Estimates, from a fitted model

Columns: ML-estimated highest zone-centre phonon frequency [cm⁻¹]; ML-estimated Debye temperature Θ_D [kelvin]
YbH3 | 1538 347
Sr2BeTeO6 | 875 499
AlSbTe | 337 213
Ba2SrWO6 | 820 304
Bi7Te2Cl3O7 | 503 192
Cu2.96Bi0.04SbSe4 | 216 232
SrPt2Ge2 | 217 202
CTe4Br2 (Pna21) | 753 124
BaSnCl4 | 248 183
CsNa2Hf3Cl15 | 367 160
YSe3Mn | 234 240
Ba2Na2Te2Se | 184 182
In0.9Bi0.1Ta4Se8 | 295 200
SrGe2B2N4 | 1402 445
Ba3H7I3O5 | 2946 182
Cs4Ca2CoMo3O14 | 915 257